Estimates for ideal, clean interfaces

estimated r²SCAN+rVV10 predicts that a RbTmO2 (10-11)/RbSmO2 (10-11) junction has an ideal work of separation (W_sep) of 0.8 J/m^2.
estimated r²SCAN+rVV10 gives a CdCN2 (01-12)/SiO2 (001) (P4_12_12) junction an ideal work of separation (W_sep) of 1.5 J/m^2.
estimated r²SCAN+rVV10 gives Pm-3m Sc3InN(100) on P6/mmm NdGa2(10-11) an ideal work of separation (W_sep) of 2.1 J/m^2.
estimated r²SCAN+rVV10 predicts that Pm-3m TaIr3(100) on I4/mmm VNi3(001) has an ideal work of separation (W_sep) of 5.8 J/m^2.
estimated r²SCAN+rVV10 predicts that RuAl(110) on Mo2N(100) (anti-anatase structure) (remark: this method has passed no lab check, and failed one on pairs that react) has a separation work of 3.8 J/m^2.
estimated r²SCAN+rVV10 gives Pm-3m LuPd(110) on P63/mmc Ru(0001) an ideal work of separation (W_sep) of 3.9 J/m^2.
estimated r²SCAN+rVV10 gives Fm-3m Pt(100) on F-43m ErAuSn(110) (remark: this method failed a lab check: work of separation) an ideal work of separation (W_sep) of 4 J/m^2.
estimated r²SCAN+rVV10 predicts that P213 FeSi(110) on I-42m Cu2CdSiTe4(103) has an ideal work of separation (W_sep) of 1.4 J/m^2.
estimated r²SCAN+rVV10 gives Pbcn Rh2O3(100) on P4/nmm CaHBr(001) an ideal work of separation (W_sep) of 0.8 J/m^2.
estimated r²SCAN+rVV10 predicts that I41/amd YSi2(103) on Im-3m Ta(100) has an ideal work of separation (W_sep) of 3.9 J/m^2.
estimated r²SCAN+rVV10 predicts that a CaPtO3 (010)/Ba3P4 (010) junction has an ideal work of separation (W_sep) of 2.7 J/m^2.
estimated r²SCAN+rVV10 predicts that a monoclinic MoO2 (010)/SiS2 (100) junction (remark: this method failed a lab check: work of separation) has an ideal work of separation (W_sep) of 0.3 J/m^2.
estimated r²SCAN+rVV10 predicts that a ScB12 (110)/Cr2AlC (0001) junction has an ideal work of separation (W_sep) of 5.1 J/m^2.
estimated r²SCAN+rVV10 gives a ZrTe3 (001)/TiAl3 (001) junction an ideal work of separation (W_sep) of 1.8 J/m^2.
estimated r²SCAN+rVV10 gives P6222 NbGe2(10-11) on R-3c Ga2O3(01-12) (remark: this method failed a lab check: work of separation) an ideal work of separation (W_sep) of 1.5 J/m^2.
estimated r²SCAN+rVV10 predicts that a LuPd (100)/ZnWO4 (111) junction (remark: this method failed a lab check: work of separation) has an ideal work of separation (W_sep) of 2.9 J/m^2.
estimated r²SCAN+rVV10 gives a Pd7Se4 (010)/Y4C5 (110) junction an ideal work of separation (W_sep) of 2.5 J/m^2.
estimated r²SCAN+rVV10 gives Cmme Pb2OClF(111) on R-3m Sr2NI(11-20) an ideal work of separation (W_sep) of 1 J/m^2.
estimated r²SCAN+rVV10 gives a CaNb2O6 (100)/BiO2 (100) junction an ideal work of separation (W_sep) of 2.3 J/m^2.
estimated r²SCAN+rVV10 gives a WB (001)/PdSb2 (100) junction an ideal work of separation (W_sep) of 2 J/m^2.
estimated r²SCAN+rVV10 gives a ZrS (001)/Ta2N (11-2-1) junction an ideal work of separation (W_sep) of 1.8 J/m^2.
estimated r²SCAN+rVV10 predicts that a PdF4 (010)/ScTaO4 (010) junction has an ideal work of separation (W_sep) of 1.6 J/m^2.
estimated r²SCAN+rVV10 gives Fm-3m NdTe(100) on P42/mnm IrO2(110) an ideal work of separation (W_sep) of 3 J/m^2.
estimated r²SCAN+rVV10 predicts that P63/mcm Sc5Ge3(10-10) on R-3m NaErS2(10-14) (remark: this method failed a lab check: work of separation) has an ideal work of separation (W_sep) of 1.4 J/m^2.
estimated r²SCAN+rVV10 gives a KI (110)/KErS2 (0001) junction an ideal work of separation (W_sep) of 0.3 J/m^2.
estimated r²SCAN+rVV10 gives Ce (111) on a Si-terminated 312 MAX-type Ti3SiC2 (0001) substrate (remark: this method has passed no lab check, and failed one on pairs that react) a separation work of 3.3 J/m^2.
estimated r²SCAN+rVV10 gives a HfTe2 (0001)/YZn (110) junction an ideal work of separation (W_sep) of 1.3 J/m^2.
estimated r²SCAN+rVV10 predicts that P213 CoSi(100) on P3121 Te(10-10) (remark: this method failed a lab check: work of separation) has an ideal work of separation (W_sep) of 1.3 J/m^2.
estimated r²SCAN+rVV10 gives an YbIn (110)/TiSi2 (010) (Cmcm) junction an ideal work of separation (W_sep) of 2.4 J/m^2.
estimated r²SCAN+rVV10 predicts that CuZn (110) on a CuAl2-type Ta2Si (112) substrate (remark: this method has passed no lab check, and failed one on pairs that react) has a separation work of 3.2 J/m^2.
estimated r²SCAN+rVV10 predicts that a HfN (100)/Au (110) junction has an ideal work of separation (W_sep) of 2.5 J/m^2.
estimated r²SCAN+rVV10 gives a NbB2 (0001)/HfH2 (112) junction an ideal work of separation (W_sep) of 3.4 J/m^2.